Estimates, from a fitted model

The ML-estimated formation enthalpy shown by Ni$_2$GeN$_4$ is 0.07 eV atom⁻¹.